Machine-learning estimates, not calculations

NbGe2(0001)/SrO(100) junction by surrogate r²SCAN+rVV10 (remark: this method failed a lab check: work of separation) => work of separation 1.01 J/m²